Estimated by a model fitted to DFT

* GdSb(100) with a Nb₅Si₃(100) overlayer: ML-predicted r2SCAN+rVV10 ideal work of separation 2.53 J m⁻²
* MgO(100) with a ZrH₂(112) overlayer: ML-predicted r2SCAN+rVV10 (remark: this method failed a lab check: work of separation) ideal work of separation 0.94 J m⁻²
* TmOI(001) with a Ti₅Si₃(101̄0) overlayer: ML-predicted r2SCAN+rVV10 (remark: this method failed a lab check: work of separation) ideal work of separation 0.92 J m⁻²
* FeSn(0001) with a Ti₂AlN(0001) overlayer: ML-predicted r2SCAN+rVV10 ideal work of separation 4.48 J m⁻²
* InTaO₄(110) with a HoS(100) overlayer: ML-predicted r2SCAN+rVV10 (remark: this method failed a lab check: work of separation) ideal work of separation 1.75 J m⁻²
* K₂PtCl₆(111) with a V₂AlC(0001) overlayer: ML-predicted r2SCAN+rVV10 (remark: this method failed a lab check: work of separation) ideal work of separation 1.94 J m⁻²
* GdGaO₃(100) with an AlP(110) overlayer: ML-predicted r2SCAN+rVV10 ideal work of separation 2.1 J m⁻²
* CuAlTe₂(110) with a Mo₃Si(110) overlayer: ML-predicted r2SCAN+rVV10 (remark: this method failed a lab check: work of separation) ideal work of separation 2.4 J m⁻²
* I4/mcm Ta5Ge3(110) on P-62m SrP(10-10): ML-predicted r2SCAN+rVV10 (remark: this method failed a lab check: work of separation) ideal work of separation 2.3 J m⁻²
* Ba₃Nb₂O₈(011̄2) with an AlInAs₂(100) [zincblende (110)] overlayer: ML-predicted r2SCAN+rVV10 ideal work of separation 1.43 J m⁻²
* Y₂Ti₂O₇(100) with a BaS₃(001) overlayer: ML-predicted r2SCAN+rVV10 ideal work of separation 0.91 J m⁻²
* SnO₂(100) with a Ca₄As₂O(101) overlayer: ML-predicted r2SCAN+rVV10 ideal work of separation 1.22 J m⁻²